All values below are estimates from a machine-learned model of what the named method would give, not calculations or measurements. Some random noise has been added.

For a system consisting of silicon containing substitutional Sn on the Si site and an extra Ti atom between lattice sites as nearest neighbours, the estimated HSE06 neutral binding energy (referenced to the two isolated neutral defects, positive if pairing is favoured) is about 0.4 eV.
In this work, the interfacial work of separation (both surfaces relaxed, impurity retained by the one that binds it more strongly) for Cd(0001) bonded to polar orthorhombic hafnia-type HfO2(110) with a sheet density of 1.4e15 Al atoms per cm² in between (remark: not checked against measurements) at the estimated r2SCAN level is 1.1 J/m2.
According to estimated HSE06, the capture energy (drop in energy on adding one neutral interstitial to the neutral cluster) for the B3V cluster in silicon after capturing the Na_i defect equals about 3.5 eV.
With estimated HSE06, the neutral binding energy (referenced to the two isolated neutral defects, positive if pairing is favoured) for Ru at an interstitial site in the first coordination shell of Ca on a host lattice site in Ge is 2.39 eV.
Result for the complex formed when one N atom in an interstitial position joins a vacancy whose nearest neighbours include four In in Ge (Fd-3m) (remark: all defects neutral), estimated HSE06 level, interstitial-to-cluster binding energy: 3.4 eV.
Estimated interface segregation energy (lowest-energy interface site minus semiconductor bulk site) for Mg occupying one Ge site at the CoSi2/Ge(110) interface (remark: an idealized interface) (estimated r2SCAN): -2.0 eV.
At the estimated HSE06 level, the pairing energy (isolated neutral defects minus neutral pair, positive if bound) for a single Cr adatom directly beside the Cl adatom in monolayer MoSe2 is about 2.17 eV.
Based on estimated HSE06, the binding energy (drop in energy from two distant neutral defects to one neutral pair) for substitutional Cu on the Si site with a substitutional Cd atom as its nearest neighbour in silicon is estimated at 1.6 eV.
In the estimated r2SCAN+rVV10 description of Sn(100) on C49-type HfSi2(111) with a sheet density of 1.1e15 H atoms per cm² between them (remark: this method has passed no lab check, and failed one on pairs that react), the relaxed work of separation (cost per unit area of detaching the film, with the impurity on the more favourable face) is 0.6 J/m2.
For CuAu(101) on SnO2(101) (rutile structure) with 3/4 ML of Mn between them (remark: not checked against measurements), the relaxed work of separation expected from estimated r2SCAN is 1.3 J/m².
